NaSrRhH6 (P2/c)
functional: ML-r2SCAN+rVV10
formation energy: -0.53 eV per atom

MnAu6Al (I4/mmm)
functional: ML-r2SCAN
formation energy: -0.21 eV per atom

YSbSiO6 (R-3)
functional: ML-r2SCAN
formation energy: -2.70 eV per atom

Ca5V2GaBr16 (Cm)
functional: ML-HSEsol
formation energy: -1.80 eV per atom